# Values estimated by a neural network for possibly hypothetical materials

| Formula | Symmetry | Case | Functional | Remark | Transition level above valence band (0/-1) [eV] |
|---|---|---|---|---|---|
| InGa3S6 | Pc | S on In's site | ML-HSE06 | further charges may be stable | 1.18 |
| AgScP2S6 | P-31c, trigonal | As dopant on a S site (AsS) | ML-HSE06 | further charges may be stable | 1.35 |
| HfZr3O8 | I-42m, tetragonal | Lu dopant on a Hf site (LuHf) | ML-HSE06 | further charges may be stable | 0.69 |
| Ga2Hf2O7 | C2/m | interstitial Ga | ML-HSE06 | further charges may be stable | 4.84 |
| Ba2PoF8 | Imm2, orthorhombic | F vacancy (VF) | ML-HSE06 | further charges may be stable | 4.93 |
| RuAsSe | P21/c, monoclinic | Ga dopant on a Se site (GaSe) | ML-DD-RSH-CAM | further charges may be stable | 0.08 |
| MgPdHf2O6 | Cmmm, orthorhombic | antisite Pd on the Mg sublattice (PdMg) | ML-HSE06 | further charges may be stable | 2.29 |
| CuVO3 | R-3, rhombohedral | Cl dopant on an O site (Cl_O) | ML-r2SCAN with HSE06 band edges | further charges may be stable | 1.23 |